compound & symmetry & case & theory & remark & result \\
\hline
AuPt2In2La4Se & Cmmm, orthorhombic & - & ML-r2SCAN meta-GGA & - & estimated energy band gap 0.00 eV \\
Y0.5Bi0.5GaO3/LaAl0.25Sc0.75O3 on SrZrO3(001) & - & - & an ML model of a dielectric-dependent hybrid + spin-orbit coupling & this method failed a lab check & valence-band offset (Y0.5Bi0.5GaO3 minus LaAl0.25Sc0.75O3) 0.72 eV \\
ZrAg3Cs2F12 & C2, monoclinic & - & ML-r2SCAN meta-GGA & - & K0 32.5 GPa \\
Al2Pd4Mg3 & P-3m1, trigonal & - & ML-r2SCAN meta-GGA & - & Drude plasma energy ħΩ_p 6.89 eV \\
Mg2SeS & P3m1, trigonal & substitutional F impurity at the S site (FS) & ML-r²SCAN with HSE06 band edges & further charges may be stable & acceptor ionization energy (0/-) 3.35 eV \\
orthorhombic IrSi(010) contact on cubic PbS(111) & - & - & ML-r²SCAN+rVV10 with HSE06 band edges & this method failed a lab check & Schottky barrier Φn 0.27 eV \\
AuCuMgY & F-43m, cubic & - & ML-r2SCAN meta-GGA & - & G 27.8 GPa \\
Eu2Co2LuN3 & Cmcm & - & ML-r2SCAN meta-GGA & - & estimated energy band gap 0.00 eV \\